Approximate values from a learned model for possibly hypothetical materials (not simulated directly).

Formula, Space group, Functional, ε2^inter(2 eV)
Zr3Cs2Al, #123, ML-DFT-r2SCAN, 14.2
ordered RhGa0.5In0.5, #87, ML-DFT-r2SCAN, 15.1